Output of a DFT surrogate for real and hypothetical materials (not calculations):

With ML-DFT (r2SCAN), we obtain for the orthorhombic CePdGe2 (131) surface (space group Cmcm) a workfunction of 3.87 eV.
Calculations on monoclinic MnAlIn (space group Cc) with ML-DFT-PBEsol yield a G of 54 GPa.